Estimates from a network trained on simulations for possibly hypothetical materials (not simulated directly):

Crystal; Functional; Remark; Result
interface of InxAl1−xSb (x = 0.1875) with AlSb on a (110) GaSb substrate; ML-HSE06+SOC; this method failed a lab check; conduction band discontinuity ΔEc (positive if higher in AlSb) 0.05 eV
interface of GaAs1−xPx (x = 0.6875) with AlxGa1−xAs (x = 0.25) on a (001) AlP substrate; ML-HSE06+SOC; this method failed a lab check; conduction band discontinuity ΔEc (positive if higher in Al0.25Ga0.75As) -0.09 eV
interface of In0.4375Ga0.5625As0.9375Sb0.0625 with In0.3125Al0.6875As0.5Sb0.5 on a (110) GaSb substrate; ML-HSE06+SOC; this method failed a lab check; conduction band discontinuity ΔEc (positive if higher in In0.3125Al0.6875As0.5Sb0.5) 1.14 eV
interface of In0.5625Ga0.4375As0.0625Sb0.9375 with In0.3125Al0.375Ga0.3125Sb on a (001) InAs substrate; ML-HSE06+SOC; this method failed a lab check; conduction band discontinuity ΔEc (positive if higher in In0.3125Al0.375Ga0.3125Sb) 0.48 eV
interface of Al0.8125Ga0.1875As0.6875P0.3125 with AlxGa1−xP (x = 0.8125) on a (110) GaP substrate; ML-HSE06+SOC; this method failed a lab check; conduction band discontinuity ΔEc (positive if higher in Al0.8125Ga0.1875P) 0.07 eV
interface of InxAl1−xAs (x = 0.125) with AlAs0.3125P0.5Sb0.1875 on a (110) GaAs substrate; ML-HSE06+SOC; this method failed a lab check; conduction band discontinuity ΔEc (positive if higher in AlAs0.3125P0.5Sb0.1875) -0.15 eV
interface of InP with In0.0625Al0.5625Ga0.375As0.375Sb0.625 on a (001) InP substrate; ML-HSE06+SOC; this method failed a lab check; conduction band discontinuity ΔEc (positive if higher in In0.0625Al0.5625Ga0.375As0.375Sb0.625) 0.74 eV
interface of Al0.1875Ga0.8125As0.0625Sb0.9375 with InxAl1−xAs (x = 0.4375) on a (001) Si0.75Ge0.25 substrate; ML-HSE06+SOC; this method failed a lab check; conduction band discontinuity ΔEc (positive if higher in In0.4375Al0.5625As) 0.00 eV
interface of Al0.0625Ga0.9375As0.5Sb0.5 with AlxGa1−xAs (x = 0.125) on a (110) In0.125Ga0.875P substrate; ML-HSE06+SOC; this method failed a lab check; conduction band discontinuity ΔEc (positive if higher in Al0.125Ga0.875As) 0.28 eV
interface of GaP1−xSbx (x = 0.375) with GaAs on a (001) InP substrate; ML-HSE06+SOC; this method failed a lab check; conduction band discontinuity ΔEc (positive if higher in GaAs) -0.38 eV
interface of CdSe with HgxMg1−xSe (x = 0.25) on a (110) AlP0.25Sb0.75 substrate; ML-HSE06+SOC; this method failed a lab check; conduction band discontinuity ΔEc (positive if higher in Hg0.25Mg0.75Se) 0.39 eV
interface of In0.1875Ga0.8125As0.5625P0.4375 with In0.1875Al0.6875Ga0.125As on a (001) InP substrate; ML-HSE06+SOC; this method failed a lab check; conduction band discontinuity ΔEc (positive if higher in In0.1875Al0.6875Ga0.125As) 0.46 eV
interface of Si1−xGex (x = 0.28125) with GaAs1−xPx (x = 0.1875) on a (001) Al0.5Ga0.5As0.75Sb0.25 substrate; ML-HSE06+SOC; this method failed a lab check; conduction band discontinuity ΔEc (positive if higher in GaAs0.8125P0.1875) 0.49 eV
interface of ZnS1−xTex (x = 0.8125) with AlAs1−xPx (x = 0.4375) on a (001) GaAs substrate; ML-HSE06+SOC; this method failed a lab check; conduction band discontinuity ΔEc (positive if higher in AlAs0.5625P0.4375) -0.56 eV
interface of Si1−xGex (x = 0.15625) with Si1−xGex (x = 0.0625) on a (001) Si0.5Ge0.5 substrate; ML-HSE06+SOC; this method failed a lab check; conduction band discontinuity ΔEc (positive if higher in Si0.9375Ge0.0625) -0.08 eV
interface of InAs1−xPx (x = 0.5625) with AlP1−xSbx (x = 0.625) on a (001) InP substrate; ML-HSE06+SOC; this method failed a lab check; conduction band discontinuity ΔEc (positive if higher in AlP0.375Sb0.625) 0.68 eV
GaAs0.1875Sb0.8125/Hg0.1875Zn0.4375Mg0.375S0.0625Se0.5Te0.4375 on InP(001); ML-HSE06+SOC; this method failed a lab check; conduction band discontinuity ΔEc (positive if higher in Hg0.1875Zn0.4375Mg0.375S0.0625Se0.5Te0.4375) -0.13 eV
interface of AlAs1−xSbx (x = 0.625) with In0.75Ga0.25As0.8125P0.1875 on a (001) InP substrate; ML-HSE06+SOC; this method failed a lab check; conduction band discontinuity ΔEc (positive if higher in In0.75Ga0.25As0.8125P0.1875) -0.93 eV
interface of In0.5625Al0.4375As0.875Sb0.125 with In0.6875Al0.3125As0.75Sb0.25 on a (001) GaSb substrate; ML-HSE06+SOC; this method failed a lab check; conduction band discontinuity ΔEc (positive if higher in In0.6875Al0.3125As0.75Sb0.25) -0.07 eV
interface of Si1−xGex (x = 0.53125) with Si1−xSnx (x = 0.0625) on a (110) Ge substrate; ML-HSE06+SOC; this method failed a lab check; conduction band discontinuity ΔEc (positive if higher in Si0.9375Sn0.0625) -0.25 eV
GaAs/In0.3125Al0.625Ga0.0625P on GaAs(001); ML-HSE06+SOC; this method failed a lab check; conduction band discontinuity ΔEc (positive if higher in In0.3125Al0.625Ga0.0625P) 0.01 eV
Si0.125Ge0.875/In0.375Ga0.625As on Ge(110); ML-HSE06+SOC; this method failed a lab check; conduction band discontinuity ΔEc (positive if higher in In0.375Ga0.625As) -0.24 eV
interface of InAs1−xSbx (x = 0.125) with Al0.5625Ga0.4375As0.4375Sb0.5625 on a (001) GaSb substrate; ML-HSE06+SOC; this method failed a lab check; conduction band discontinuity ΔEc (positive if higher in Al0.5625Ga0.4375As0.4375Sb0.5625) 1.06 eV
interface of In0.5Al0.125Ga0.375As with Cd0.5625Hg0.4375S0.75Te0.25 on a (001) InAs substrate; ML-HSE06+SOC; this method failed a lab check; conduction band discontinuity ΔEc (positive if higher in Cd0.5625Hg0.4375S0.75Te0.25) -0.22 eV